A fitted model's guesses for known or invented materials:

With ML-r2SCAN with HSE06 band edges, we obtain for ZnO(101̄0) covered by Y₃Si₅ (remark: this method failed a lab check) an n-type Schottky barrier of -0.36 eV.

With ML-r2SCAN with HSE06 band edges, we obtain for Ti2Ga3 on O-terminated diamond(001) (remark: this method failed a lab check) an n-type Schottky barrier of 2.99 eV.

Calculations on Si(100) covered by ZrH with ML-r2SCAN with HSE06 band edges (remark: this method failed a lab check) yield an n-type Schottky barrier of 0.23 eV.

Calculations on ScNi5 on c-BN(110) with ML-r2SCAN with HSE06 band edges (remark: this method failed a lab check) yield an n-type Schottky barrier of 2.99 eV.

With ML-r2SCAN with HSE06 band edges, we obtain for Si(111) covered by NbRh (remark: this method failed a lab check) an n-type Schottky barrier of 0.52 eV.

With ML-r2SCAN with HSE06 band edges, we obtain for WRh3 on c-BN(001) (remark: this method failed a lab check) an n-type Schottky barrier of 3.43 eV.

Calculations on SiGe(100) covered by TiOs with ML-r2SCAN with HSE06 band edges (remark: this method failed a lab check) yield an n-type Schottky barrier of 0.52 eV.

Calculations on ZnO(101̄0) covered by Lu with ML-r2SCAN with HSE06 band edges (remark: this method failed a lab check) yield an n-type Schottky barrier of -0.11 eV.

Calculations on AlN(101̄0) covered by W with ML-r2SCAN with HSE06 band edges (remark: this method failed a lab check) yield an n-type Schottky barrier of 2.67 eV.

With ML-r2SCAN with HSE06 band edges, we obtain for 3C-SiC(110) covered by MgRh (remark: this method failed a lab check) an n-type Schottky barrier of 0.74 eV.

With ML-r2SCAN with HSE06 band edges, we obtain for Ti2AlN on Ge(001) (remark: this method failed a lab check) an n-type Schottky barrier of 0.47 eV.

Calculations on VNi2Ga on c-BN(110) with ML-r2SCAN with HSE06 band edges (remark: this method failed a lab check) yield an n-type Schottky barrier of 2.92 eV.

Calculations on diamond(100) covered by YH₂ with ML-r2SCAN with HSE06 band edges (remark: this method failed a lab check) yield an n-type Schottky barrier of 4.33 eV.

Calculations on ZnO(101̄0) covered by Ni₂Ge with ML-r2SCAN with HSE06 band edges (remark: this method failed a lab check) yield an n-type Schottky barrier of 0.06 eV.

With ML-r2SCAN with HSE06 band edges, we obtain for Rh2Si on Cd2SeTe(110) (remark: this method failed a lab check) an n-type Schottky barrier of -0.07 eV.

Calculations on RuO2 on AlN(0001) with ML-r2SCAN with HSE06 band edges (remark: this method failed a lab check) yield an n-type Schottky barrier of 3.88 eV.